Estimated by a model fitted to DFT

According to ML-predicted r2SCAN+rVV10, orthorhombic Ir3Si4 (100) grown on cubic CaSe (100) (remark: this method failed a lab check: work of separation) has a work per unit area to separate the interface into two free surfaces of 0.79 J m⁻².
At the ML-predicted r2SCAN+rVV10 level, Pnma LaAsTe(101) on P42/ncm AuBr(001) shows a work per unit area to separate the interface into two free surfaces of 0.29 J m⁻².